A fitted model's guesses for known or invented materials (not simulated directly).

We ran ML-r2SCAN on crystalline TiVN2 on amorphous ZrO2 (remark: a learned potential made the glass) and found that its work per unit area to separate the interface without relaxation is 1.8 J/m2.